ML-HSE06 with spin–orbit coupling gives the junction between InxGa1−xAs (x = 0.5) and InxAl1−xAs (x = 0.8125) on In0.5625Ga0.4375As(110) (remark: this method failed a lab check) a valence-band edge of the first layer above that of the second layer of -0.01 eV.